## Ni$_{3}$Al$_{2}$Se$_{2}$ in R$\bar{3}$m
ML-r2SCAN meta-GGA results
lowest plasma frequency: 2.3 eV

## Ca2ZnGa3Co3 in Cmce
ML-r2SCAN meta-GGA results
lowest plasma frequency: 1.7 eV

## Co$_{2}$Ga in I4/mmm
ML-r2SCAN meta-GGA results
lowest plasma frequency: 6.4 eV

## Mg4Ru5P2 in Pbam
ML-r2SCAN meta-GGA results
lowest plasma frequency: 2.1 eV

## La$_{3}$Ni in Pnma
ML-r2SCAN meta-GGA results
lowest plasma frequency: 1.8 eV

## Ta$_{4}$InC$_{2}$Se in P$\bar{6}$m2
ML-r2SCAN meta-GGA results
lowest plasma frequency: 2.6 eV

## LaIr6GeSb3 in P-6m2
ML-r2SCAN meta-GGA results
lowest plasma frequency: 2.9 eV

## Hf3SnGeAsP5 in P3m1
ML-r2SCAN+rVV10 results
lowest plasma frequency: 1.1 eV